Machine-learning estimates, not calculations

Within ML-r2SCAN+rVV10, I-42m Ag2BaGeS4(100) covered by P6_3/mcm Zr5Ge3(0001) (remark: this method failed a lab check: work of separation) is found to have a work of separation W_sep of 1.98 J/m^2.
I4/mcm TlInTe2(110) on I-42d CuInSe2(101) was studied in ML-r2SCAN+rVV10, where its work of separation W_sep equals 0.45 J/m^2.
Within ML-r2SCAN+rVV10, Im-3m Fe(100) covered by P4/mmm TiAl(001) is found to have a work of separation W_sep of 5.65 J/m^2.
Pm-3m Ni3Si(100) covered by I4/mcm CuAl2(110) was studied in ML-r2SCAN+rVV10, where its work of separation W_sep equals 4.73 J/m^2.
P2_1/c SrNb2O6(010) covered by P-4m2 CdZnTe2(100) [zincblende (110)] was studied in ML-r2SCAN+rVV10, where its work of separation W_sep equals 0.41 J/m^2.
Cmcm HfGe2(021) on Cmcm AgCuS(010) was studied in ML-r2SCAN+rVV10 (remark: this method failed a lab check: work of separation), where its work of separation W_sep equals 1.45 J/m^2.
Fm-3m Al(100) on P63/mmc Mg(0001) was studied in ML-r2SCAN+rVV10, where its work of separation W_sep equals 1.61 J/m^2.
F-43m InSb(100) on Immm RbO(011) was studied in ML-r2SCAN+rVV10, where its work of separation W_sep equals 0.34 J/m^2.
Im-3m Mo(100) covered by Pm-3m ZrRu(100) was studied in ML-r2SCAN+rVV10, where its work of separation W_sep equals 6.7 J/m^2.
Within ML-r2SCAN+rVV10, I-42d CuGaSe2(110) covered by R-3m NaHF2(11-20) is found to have a work of separation W_sep of 0.59 J/m^2.
Cmcm TaB(001) on P63/mmc BaAgSb(0001) was studied in ML-r2SCAN+rVV10 (remark: this method failed a lab check: work of separation), where its work of separation W_sep equals 0.89 J/m^2.
Within ML-r2SCAN+rVV10, P-4m2 InGaSb2(100) [zincblende (110)] covered by Fd-3m ZnAl2O4(110) is found to have a work of separation W_sep of 0.58 J/m^2.
Pnnm PtO2(010) covered by R-3 MgTiO3(01-12) was studied in ML-r2SCAN+rVV10, where its work of separation W_sep equals 1.09 J/m^2.
P4/mmm BaNb4O6(001) on P-3m1 Ta2C(01-11) was studied in ML-r2SCAN+rVV10, where its work of separation W_sep equals 2.19 J/m^2.
Within ML-r2SCAN+rVV10, I4/mmm Sr2TiO4(001) on P-43m Cu3TaS4(100) is found to have a work of separation W_sep of 1.03 J/m^2.
Pnnm Pd2B(110) covered by P6_3/mmc Nb2GaC(10-10) was studied in ML-r2SCAN+rVV10, where its work of separation W_sep equals 2.8 J/m^2.